Estimates for ideal, clean interfaces

ML-r²SCAN+rVV10 run on Al(111)/La2BiO2(101) finished: work of separation (WoS) = 1.26 J/m^2